Predictions of a model fitted to DFT for known or invented materials (not simulated directly)

formula	space group	method	bulk modulus K [GPa]
AlZnCu2NO8	P-1, no. 2	ML-r²SCAN+U+rVV10	90
Sr19Zr18(Zr2)2	P4/mmm, no. 123	ML-r²SCAN	27.8